Ca₇Ga₂La₂₁O₈ (space group #221); ML-r2SCAN+rVV10; bulk modulus 50.6 GPa